Os₄ErP₁₂ — ML-estimated hardness H: 10 GPa